Estimates, from a fitted model

For each compound: ML-estimated thermal conductivity [W/(cm K)]; ML-estimated mean atomic volume [Å³ per atom]
potassium sodium fluoride (K$_{0.98}$Na$_{0.02}$F): 0.048 19.10
NaHoInAgSe$_4$: 0.008 25.2
calcium strontium nitride (CaSr$_2$N$_2$): 0.024 20.6
Hf0.6Pb0.4O2: 0.076 12.55
ErMo2Ga4 (I4/mmm): 0.18 16.76
magnesium tin silicide (Mg$_2$Sn$_{0.25}$Si$_{0.75}$): 0.041 22.4
Cu$_3$BaS$_{3.66}$Se$_{0.34}$: 0.0073 20.0
Gd-Cd-Pb compound GdCdPb: 0.019 26.6
KSbO2: 0.020 19.14
RbAgS: 0.008 27.3
scandium nickel arsenide (Sc$_3$Ni$_3$As$_4$): 0.059 15.62
RbInH$_2$Se$_2$O$_9$: 0.017 14.23
AgDySO: 0.018 17.07
manganese iodide (MnI$_4$): 0.009 38.9
titanium tin telluride (TiSnTe$_4$) (P2/m): 0.012 29.4
lanthanum copper ruthenium oxide (La$_2$CuRuO$_6$): 0.027 12.38
VCu$_3$Se$_{0.22}$S$_{3.78}$ (P-43m): 0.039 19.51
SnS$_{1.9}$Se$_{0.1}$: 0.032 23.0
calcium tin selenide (Ca$_3$SnSe$_4$): 0.016 26.5
silver gallium sulfide (AgGa$_5$S$_8$): 0.019 21.5
europium silver tin selenide (EuAg$_2$SnSe$_4$): 0.0053 26.2
NaIn$_2$Te$_3$I (Fd-3m): 0.0052 35.6
Ta-Nb compound Ta$_{0.9}$Nb$_{0.1}$: 0.50 18.00
lithium silver indium selenide (Li$_{0.96}$Ag$_{0.04}$InSe$_2$) (Pna2$_1$): 0.032 25.7
Sr$_2$Ge$_{0.75}$Sn$_{0.25}$: 0.0068 34.7
Rb$_3$Pb$_{14}$Se$_2$Br$_{12}$Cl$_{15}$: 0.0032 29.5
Sr$_2$TeO$_5$: 0.019 13.94
magnesium indium phosphide (Mg$_3$In$_3$P$_5$): 0.034 22.6
lithium thallium sulfide (LiTlS$_2$): 0.023 23.2
Er$_2$Mn$_3$P$_4$Se$_{12}$: 0.020 24.2
potassium manganese fluoride (K$_3$MnF$_7$): 0.014 15.57
Cd$_2$GeTe$_3$: 0.0078 29.5